Learned estimates of DFT results for possibly hypothetical materials:

YB12 on ZnTe(110) | ML-r2SCAN | interface energy 1.7 J m⁻²
La₃Sn₇–Si (001) interface, with segregated Ge | ML-r2SCAN | interface energy 0.6 J m⁻²
MgAg on GaN(0001) | ML-r2SCAN | interface energy 1.1 J m⁻²
LaPd₅–ZnO (0001) interface | ML-r2SCAN | interface energy -0.7 J m⁻²
Pd₂B–Cd₂SeTe (110) interface | ML-r2SCAN | interface energy 0.6 J m⁻²
Ti2Ga on N-terminated diamond(001) | ML-r2SCAN | interface energy 1.3 J m⁻²
PdSb–Ga₂AsSb (110) interface | ML-r2SCAN | interface energy 0.5 J m⁻²
PdH–AlN (101̄0) interface | ML-r2SCAN | interface energy 1.3 J m⁻²
RhBi₂–6H-SiC (0001) interface | ML-r2SCAN | interface energy 1.2 J m⁻²
PdSn₄–AlN (0001̄) interface | ML-r2SCAN | interface energy 1.7 J m⁻²
Fe–Ga₂AsSb (001) interface | ML-r2SCAN | interface energy 3.3 J m⁻²
Ni₃Si–GaP (001) interface | ML-r2SCAN | interface energy 1.1 J m⁻²
LaSi₂–α-Ga₂O₃ (0001) interface | ML-r2SCAN | interface energy -3.5 J m⁻²
AuCu3 on GaN(10-10) | ML-r2SCAN | interface energy 1.7 J m⁻²
Cu₂As–AlGaN₂ (0001) interface | ML-r2SCAN | interface energy 1.2 J m⁻²
Ta₂B–CdZnTe₂ (001) interface | ML-r2SCAN | interface energy 1.4 J m⁻²
Ru₂P–β-Ga₂O₃ (010) interface | ML-r2SCAN | interface energy 1.7 J m⁻²
Gd3Si5 on SiGe(001) | ML-r2SCAN | interface energy 0.7 J m⁻²
Rh2Ge on Si(001) | ML-r2SCAN | interface energy -0.6 J m⁻²
Nb₃Au₂–O-terminated diamond (110) interface | ML-r2SCAN | interface energy -2.8 J m⁻²
Mo₅Si₃–InAs (110) interface | ML-r2SCAN | interface energy 1.6 J m⁻²
Yb3Ge5 on InAs(110) | ML-r2SCAN | interface energy 0.2 J m⁻²
V₃B₂–diamond (111) interface | ML-r2SCAN | interface energy 3.7 J m⁻²
VSn₂–BAs (001) interface | ML-r2SCAN | interface energy 0.8 J m⁻²